Q: What does ML-r²SCAN+rVV10 give for a TaSe₂ contact to monolayer α-In₂Se₃ (octahedral In down)?
A: The rigid work of separation is 0.24 J/m^2.

Task: estimate the ML-r²SCAN+rVV10 result for an IrTe₂ contact to monolayer MoS₂.
Answer: rigid work of separation 0.30 J/m^2

Q: What does ML-r²SCAN+rVV10 give for monolayer arsenene on Ru(10-10)?
A: The rigid work of separation is 3.56 J/m^2.

Q: What does ML-r²SCAN+rVV10 give for a HfSiS contact to monolayer HfS₂?
A: The rigid work of separation is 0.26 J/m^2.

Q: What does ML-r²SCAN+rVV10 give for a ZrSiTe contact to monolayer GaS?
A: The rigid work of separation is 0.24 J/m^2.

Q: What does ML-r²SCAN+rVV10 give for monolayer WSi2N4 on Au(110)?
A: The rigid work of separation is 0.51 J/m^2.

Task: estimate the ML-r²SCAN+rVV10 result for a RuO₂(110) contact to monolayer Bi₂Se₃.
Answer: rigid work of separation 0.40 J/m^2

Q: What does ML-r²SCAN+rVV10 give for an Y(101̄0) contact to monolayer α-In₂Se₃ (tetrahedral In down)?
A: The rigid work of separation is 6.19 J/m^2.

Q: What does ML-r²SCAN+rVV10 give for a PtTe contact to monolayer ZrS₂?
A: The rigid work of separation is 0.29 J/m^2.

Task: estimate the ML-r²SCAN+rVV10 result for monolayer MoSSe (Se side down) on ZrSiTe.
Answer: rigid work of separation 0.29 J/m^2

Task: estimate the ML-r²SCAN+rVV10 result for monolayer BiOI on Sn(101).
Answer: rigid work of separation 0.27 J/m^2

Task: estimate the ML-r²SCAN+rVV10 result for a TiN(100) contact to monolayer PbI₂.
Answer: rigid work of separation 0.40 J/m^2